We used a machine-learned model to estimate what the named method would give for every value below; these are not calculations or measurements. Some random noise has been added.

For the Ag(001)/Sr-ended SrHfO3(010) (orthorhombic perovskite structure) junction incorporating C at a coverage of 0.56 ML (remark: this method failed a lab check: a work of adhesion's change between two substrates), the surrogate r2SCAN+rVV10 relaxed separation energy per unit area is about 1.2 J/m2.
Turning to monolayer MoSe2 with an added Au atom on top of the layer sitting right next to Ni substituting for Mo, the surrogate HSE06 defect-pair binding energy (all species neutral, positive for attraction) amounts to 1.5 eV.
In the case of La(111) on TaC(110) (rock salt structure) with Si impurities at 5.9e14 cm⁻² where the two meet (remark: this method has passed no lab check, and failed one on pairs that react), the interfacial work of separation (both surfaces relaxed, impurity retained by the one that binds it more strongly) from surrogate r2SCAN+rVV10 is 3.4 J/m².
In the surrogate r2SCAN description of a single H interstitial located at the Si(001)/Ca5Ge3 (relaxed from COD 1525750) boundary (remark: an idealized interface), the interface segregation energy (referenced to the dopant inside the semiconductor, negative if the best interface site attracts it) is about -1.4 eV.
